A fitted model's guesses for known or invented materials.

ML-r²SCAN+rVV10 run on Hf₃₀Zn₃Cd₂N₂₀ (I4̄m2) finished: total DOS at the Fermi energy = 0.305 per eV per atom
ML-r²SCAN shifted to the HSE06 gap run on octalithium stannate (R3̄) finished: refractive index n (λ → ∞) = 1.71
ML-r²SCAN+U run on Ni₄TiO₆ (C2/m) finished: Js = 0.003 T
ML-r²SCAN+U and HSE06 run on MnW(ClO₄)₂ (P2₁/m) finished: below-gap reflectance = 0.076
ML-r²SCAN shifted to the HSE06 gap run on Lu₃ONS₂ (C2/m) finished: refractive index n (λ → ∞) = 2.35
ML-r2SCAN meta-GGA run on Nb₃MnN (Cmcm) finished: Debye temperature TD = 493 K
ML-r2SCAN meta-GGA run on In₄Si₃Ge₉Te₁₆ (P3) finished: elastic stiffness constant C33 = 29 GPa
ML-r²SCAN+rVV10 run on C₁₃H₈I₂O (Ccc2) finished: DOS effective mass md* of the conduction band = 4.8 m_0
ML-r2SCAN meta-GGA run on Al₅Cu₄Y (P4/mmm) finished: ε2 at 1 eV excluding the intraband (Drude) term = 29.8
ML-r²SCAN+rVV10 with HSE06 band edges run on Al2BiSb (I-42d), C on Bi's site (remark: further charges may be stable) finished: (0/−1) defect level below the bottom of the conduction band = 1.27 eV
ML-HSE06 + spin-orbit coupling run on Cd₀.₄₃₇₅Mg₀.₅₆₂₅Se₀.₆₂₅Te₀.₃₇₅/AlGaSb (Al fraction 0.5625) heterostructure (substrate: AlP(001)) finished: estimated bandgap of Cd₀.₄₃₇₅Mg₀.₅₆₂₅Se₀.₆₂₅Te₀.₃₇₅ = 1.16 eV
ML-r²SCAN+rVV10 run on interface between Cr(110) and rock salt-type SrO(001) (remark: this method failed a lab check) finished: Young's contact angle = 131 °
ML-r2SCAN meta-GGA run on Mg₂Mn₄Tl (Cmcm) finished: lightness (L*) = 80.4
ML-r2SCAN meta-GGA run on TaCu (Cmcm) finished: R(650 nm) = 59.5 %
ML-r2SCAN meta-GGA run on Na₈SnO₆ (R3̄), at a temperature of 300 K finished: 50% thermal conductivity accumulation frequency = 59.5 cm^-1
ML-r2SCAN meta-GGA run on ordered ZnSe₀.₂Te₀.₈ (Cmce), at a temperature of 300 K finished: phonon thermal diffusivity = 4.7 mm²/s
ML-r2SCAN meta-GGA run on BaZr₂Rh (Cmcm) finished: volume-specific absorption cross-section σ_abs/V of a small sphere in H₂O (400–700 nm) = 17.2 μm²/μm³
ML-r²SCAN+rVV10 run on C13H22O5 (P-1) finished: estimated minimum direct band gap = 4.92 eV
ML-HSE06 hybrid DFT run on NaCaBa₂(BO₃)₂F (Cc) finished: optical polarizability = 16.0 Å³ per formula unit
ML-r²SCAN+U run on HfCaO₃ (R3̄), (112̄0)-oriented surface finished: estimated Eg,surf = 4.36 eV
ML-r2SCAN meta-GGA run on Sr2Ga2S5 (Pbca) finished: polaronic electron mass = 0.91 m_0
ML-r2SCAN meta-GGA run on Y₄CuBi (P2₁/m) finished: ε2 at 0.75 eV excluding the intraband (Drude) term = 37.3
ML-r2SCAN meta-GGA run on Mg₉VGa₃ (P4̄3m) finished: ρλ = 27.7 ×10⁻¹⁶ Ω m²
ML-r²SCAN+rVV10 run on TiAl₃(112)/NbFeSb(110) finished: closest atomic contact across the interface = 2.45 Å
ML-r2SCAN meta-GGA run on SrPtN (P4₂/mmc) finished: average speed of sound = 2.67 km/s
ML-r2SCAN meta-GGA run on HfPd₄Al₃ (R3̄m) finished: R(450 nm) = 41.5 %
ML-r²SCAN+U run on Ba2RaMo3O3F12 (P1) finished: ratio of bulk to shear moduli (K/G) = 1.95
ML-r2SCAN meta-GGA run on Sr₂CdMoO₆ (P2₁/c) finished: formation energy per atom including spin-orbit coupling = -2.50 eV atom⁻¹
ML-r²SCAN+rVV10 with HSE06 band edges run on Mg₂SiO₄(101)/t-ZrO₂(101) heterojunction finished: conduction band offset Ec(Mg₂SiO₄) − Ec(ZrO₂) = 1.40 eV
ML-r2SCAN meta-GGA run on K₄Mg₃H₁₀ (I4/mmm) finished: bulk modulus = 28 GPa
ML-r2SCAN meta-GGA run on TiRh2Be (Fm-3m) finished: ρλ = 52.5 ×10⁻¹⁶ Ω m²
ML-r²SCAN+U run on TlFe(SeO3)(SeO4) (R-3m) finished: hole effective mass mh* in the (001) plane = 4.1 m_0